{"compound": "Sn2Co4Ti3Si2", "space_group": "Immm", "method": "ML-r²SCAN", "bulk modulus B [GPa]": 154}
{"compound": "MgGa3Ag3S7", "space_group": "C2/c", "method": "ML-r²SCAN", "bulk modulus B [GPa]": 58}